These calculated values have been blurred a little, so none is exact

With approximate hybrid DFT (HSE06), we obtain for the (O_As + As_Ga) complex in GaAs a binding energy for As_Ga^× + O_As^• ⇌ (As_Ga–O_As)^• (positive if bound) of 1.83 eV. With approximate hybrid DFT (HSE06), we obtain for the (Na_Sr + Mg_Ti) complex in tetragonal SrTiO3 (remark: sensitive to the host's soft mode; the perfect host can distort, which the reference lacks) a binding energy for Mg_Ti′′ + Na_Sr′ ⇌ (Mg_Ti–Na_Sr)′′′ (positive if bound) of -0.02 eV. With approximate hybrid DFT (HSE06), we obtain for the (N_i + C_Si) complex in 4H-SiC (remark: C_Si–N_i(0) can rearrange into a lower defect; C_Si–N_i can rearrange into a lower defect; N_i can rearrange into a lower defect) a binding energy for neutral pair from neutral constituents (positive if bound) of 1.88 eV. Calculations on the (Zr_Ga + Fe_Ga) complex in monoclinic Ga2O3 with approximate hybrid DFT (HSE06) yield a binding energy for neutral pair from neutral constituents (positive if bound) of 0.93 eV. Calculations on S on Si's site next to Sb on Si's site in diamond cubic Si [Fd-3m] with approximate hybrid DFT (HSE06) yield a binding energy for EF = Ev + Eg/2 (positive if bound) of 0.55 eV. Calculations on the (H_i + P_Te) complex in ZnTe with approximate hybrid DFT (HSE06) yield a binding energy for p-type limit, EF = Ev (positive if bound) of 1.61 eV. With approximate hybrid DFT (HSE06), we obtain for W interstitial migration in InGaZnO4 [No. 10] (ordered crystalline, q=+4) (remark: In r2SCAN a form with the displaced host atom further from the guest, or the host further rearranged, lies up to 0.8 eV below the lowest compact form) a barrier to migration in the [0 1 0] direction of 0.44 eV. With approximate hybrid DFT (HSE06), we obtain for the (V_O + Zr_Si) complex in quartz (SiO2) [No. 154] (remark: Zr_Si–v_O(+2) may not be converged) a (+2/0) thermodynamic transition level above the valence band edge of 3.5 eV. With approximate hybrid DFT (HSE06), we obtain for the (V_O + V_O) complex in bromellite (BeO) a binding energy for V_O′ + V_O^× ⇌ (V_O–V_O)′ (positive if bound) of 1.18 eV. With approximate hybrid DFT (HSE06), we obtain for the (In_Ge + Ga_Ge) complex in Ge a binding energy for Ga_Ge′ + In_Ge′ ⇌ (Ga_Ge–In_Ge)′′ (positive if bound) of -1.22 eV. Calculations on the (Mg_Hf + F_O) complex in baddeleyite-type HfO2 with approximate hybrid DFT (HSE06) (remark: the host may rearrange around F_O–Mg_Hf(+1)) yield a (+1/-1) thermodynamic transition level below the conduction band edge of 4.45 eV. Calculations on the (V_Si + Ti_Hf) complex in HfSiO4 [No. 141] with approximate hybrid DFT (HSE06) (remark: Ti_Hf–v_Si can rearrange into a lower defect; v_Si can rearrange into a lower defect) yield a binding energy for Ti_Hf^× + V_Si′′′ ⇌ (Ti_Hf–V_Si)′′′ (positive if bound) of 1.4 eV. With approximate hybrid DFT (HSE06), we obtain for the (H_i + Mg_Hf) complex in ordered Hf0.5Zr0.5O2 [No. 7] (an ordered alloy) a (-1/-3) thermodynamic transition level above the valence band edge of 4.59 eV. With approximate DFT (r2SCAN), we obtain for vacancy-assisted diffusion of substitutional Ta on Ti sites in TiSi2 [No. 70] (C54) a three-dimensional migration energy of 5.28 eV. With approximate DFT (r2SCAN), we obtain for Fe interstitial migration in AlAs (q=+1, unpaired electrons: 3) a three-dimensional migration energy of 0.25 eV. Calculations on the (Ca_Ga + C_Ga) complex in GaN with approximate hybrid DFT (HSE06) yield a binding energy for C_Ga^• + Ca_Ga^× ⇌ (C_Ga–Ca_Ga)^• (positive if bound) of 1.73 eV.